Learned estimates of DFT results for real and hypothetical materials (not first-principles results):

We ran ML-r2SCAN+rVV10 on rhombohedral Ba2CaGa4Se4S5 [R3m] and found that its hole mass is 1.47 m_e.